These calculated values have been blurred a little, so none is exact

Formula  Symmetry  Case  Theory  Remark  Result
θ-Al2O3  -  N on O's site next to interstitial H  approximate HSE06  -  binding energy with pair and constituents neutral 4.53 eV
cubic InP  F-43m  complex of oxygen in place of one phosphorus atom and selenium in place of one phosphorus atom  approximate HSE06  the host may rearrange around O_P–Se_P(0)  E_B (neutral) 0.72 eV
monoclinic HfO2  -  Y_Hf-Zr_Hf pair  approximate HSE06  -  pair binding energy for a Fermi level at the conduction band's bottom -0.06 eV
4H-SiC  P63mc  complex of Cl on the C site and P on the Si site  approximate HSE06  Cl_C–P_Si(+4) may not be converged  complex binding energy for total charge +4 -2.02 eV
monoclinic ZrO2  -  F_O-Ti_Zr pair  approximate HSE06  -  energy released by the reaction F_O(0) + Ti_Zr(-1) → F_O–Ti_Zr(-1) 0.62 eV
wurtzite GaN  -  complex of substitutional sulfur on the nitrogen sublattice and substitutional tin on the gallium sublattice  approximate HSE06  -  binding energy evaluated at the valence band's top -0.76 eV
β-Si3N4  P63/m  Ti substituting for Si in the first coordination shell of a vacancy on the Si sublattice  approximate HSE06  Ti_Si–v_Si(-4) may not be converged; Ti_Si–v_Si can rearrange into a lower defect; v_Si(-4) may not be converged; v_Si can rearrange into a lower defect  association energy for Ti_Si(0) + v_Si(-4) → Ti_Si–v_Si(-4) 1.78 eV
HfZrO4  Pc  substitutional C on the O sublattice paired with a Ga_Hf substitution, an ordered alloy  approximate HSE06  the host may rearrange around C_O–Ga_Hf(+5); C_O–Ga_Hf(+5) may not be converged; the host may rearrange around C_O(+6); C_O(+6) may not be converged  binding energy (positive if they attract) (C_O(+6) + Ga_Hf(-1) → C_O–Ga_Hf(+5)) 2.77 eV
α-quartz GeO2  P3121  nearest-neighbor pair of Y in place of one Ge atom and substitutional F on the O sublattice  approximate HSE06  Y_Ge can rearrange into a lower defect  binding energy (Fermi level at mid-gap) 1.81 eV
w-AlN  -  Si on Al's site next to Zn on Al's site  approximate HSE06  -  binding energy (positive if they attract) (between neutral defects) 5.7 eV
monoclinic Ga2O3  -  Al on the Ga site next to Ti on the Ga site  approximate HSE06  -  neutral complex dissociation energy 0.12 eV
zinc-blende GaAs  F-43m  Mg_Ga-Si_As pair  approximate HSE06  -  pair binding energy (Mg_Ga(-1) + Si_As(-1) → Mg_Ga–Si_As(-2)) -0.69 eV
cassiterite (SnO2)  -  In on the Sn site beside Al replacing a Sn atom  approximate HSE06  Al_Sn–In_Sn(+2) can rearrange into a lower defect; the host may rearrange around Al_Sn–In_Sn(+2)  binding energy (attraction positive) for Al_Sn(+1) + In_Sn(+1) → Al_Sn–In_Sn(+2) 0.7 eV
bixbyite In2O3  Ia-3  Si on In's site next to interstitial O  approximate HSE06  -  pair binding energy at total charge +2 0.7 eV
zinc-blende CdTe  -  Ga in place of one Cd atom beside Cl replacing a Te atom  approximate HSE06  -  binding energy with the Fermi level at the conduction band's bottom 0.65 eV
silicon  -  Te-on-Si substitution next to Te occupying one Si site  approximate HSE06  -  energy lowering upon pairing, Te_Si(+1) + Te_Si(+1) → Te_Si–Te_Si(+2) 0.7 eV